Estimates for ideal, clean interfaces

P-3m1 ThCu2P2(10-11) on P21/c Bi2O3(10-1) was studied in estimated r2SCAN+rVV10, where its interfacial work of separation equals 0.83 J m-2.
Within estimated r2SCAN+rVV10, an AuZn(100)/PaAs$_{2}$(001) stack is found to have an interfacial work of separation of 1.59 J m-2.
Within estimated r2SCAN+rVV10, P42/mnm MoO2(001) on P4/nmm TaMoN(001) is found to have an interfacial work of separation of 1.99 J m-2.
Within estimated r2SCAN+rVV10, a TiW(100) [bcc (100)]/chrome carbide (001) stack is found to have an interfacial work of separation of 4.59 J m-2.
Within estimated r2SCAN+rVV10, a dysprosium dihydride (111)/bismuth oxysulfide (110) stack (remark: this method failed a lab check: work of separation) is found to have an interfacial work of separation of 1.63 J m-2.
Within estimated r2SCAN+rVV10, a zirconium ditelluride (0001)/zirconium diboride (11$\bar{2}$0) stack is found to have an interfacial work of separation of 1.03 J m-2.
Within estimated r2SCAN+rVV10, a rubidium fluoride (100)/barium oxide (100) stack is found to have an interfacial work of separation of 0.67 J m-2.
Pnma IrSi(101) on I-42d CuGaS2(110) was studied in estimated r2SCAN+rVV10 (remark: this method failed a lab check: work of separation), where its interfacial work of separation equals 1.23 J m-2.
a titanium disilicide (001) [Cmcm]/thulium(10$\bar{1}$0) stack was studied in estimated r2SCAN+rVV10, where its interfacial work of separation equals 2.92 J m-2.
a TaNi$_{2}$(112)/calcium sulfide (100) stack was studied in estimated r2SCAN+rVV10 (remark: this method failed a lab check: work of separation), where its interfacial work of separation equals 1.28 J m-2.
a Ta$_{2}$Se(001)/SrSn(111) stack was studied in estimated r2SCAN+rVV10, where its interfacial work of separation equals 0.62 J m-2.
Fm-3m YN(100) on P-3m1 MgAl2C2(0001) was studied in estimated r2SCAN+rVV10, where its interfacial work of separation equals 1.1 J m-2.
a Ni$_{3}$Ge(100)/titanium monosilicide (110) stack was studied in estimated r2SCAN+rVV10, where its interfacial work of separation equals 4.82 J m-2.
an aluminum tantalate (010)/ScPdSb(110) stack was studied in estimated r2SCAN+rVV10, where its interfacial work of separation equals 1.16 J m-2.
a HoRh(110)/rhombohedral alumina(0001) stack was studied in estimated r2SCAN+rVV10 (remark: this method failed a lab check: work of separation), where its interfacial work of separation equals 2.12 J m-2.
Within estimated r2SCAN+rVV10, a CaAg(001)/trigonal germanium dioxide (10$\bar{1}$0) stack (remark: this method failed a lab check: work of separation) is found to have an interfacial work of separation of 3.16 J m-2.